Estimated by a model fitted to DFT

compound & method & remark & work of separation W$_{sep}$ [J/m²] \\
\hline
Cmce CoGe2(111) on R-3m LiPb(10-11) & surrogate r2SCAN+rVV10 & - & 1.38 \\
tetragonal Zr$_9$S$_2$(001)/tetragonal AuBr(001) interface & surrogate r2SCAN+rVV10 & this method failed a lab check: work of separation & 3.07 \\